Estimates, from a fitted model

# ML-estimated fundamental band gap [electron volts]; ML-estimated shear modulus [gigapascals]
Cs3Sb0.2Bi1.8Cl9 is 3.04 7.5
Te4 Tl2 Zn3 is 1.39 15.2
Ho(SiP)3 (space group P21) is 0.95 50.1
Ba1 Ni1 O6 S1 Sr1 is 3.95 41.3
CoOF is 1.93 48.7
Au1 Cl4 Cs1 is 2.43 4.86
K2Ti0.25Si0.75Cu2S4 is 2.21 17.6
Ga2 S7 Sn2 is 2.44 15.8
BaO0.02S0.98 is 3.75 26.0
KGa3S5 is 3.50 15.7
Ga1 Na1 Se2 is 2.93 14.1
Fe1 Li1 S2 is 1.19 15.6
MgAg0.95Sb0.6Si0.4 (space group I-4c2) is 0.68 31.7
Ag1 Eu1 S3 Sb1 is 1.54 18.4
Rb1 S2 Sb1 Se2 Si1 is 2.13 10.2
Ba3FeS4Cl0.59F0.41 is 1.64 20.8
Ba0.31Eu0.001Cl1.689I is 2.27 4.99
K2Mg2.82Cd0.18Sn2S8 is 2.73 14.0
InHg4As0.7Br5.3 is 2.23 8.5
Ag0.9Au0.1CrSe2 is 0.53 22.4
Co1 Cu1 La3 Mn1 O9 is 0.83 60
NaAlGe3Se8 is 2.43 13.0
LaCr0.9Al0.1O3 is 3.07 101
Nd1 P3 Zn3 is 0.50 44.3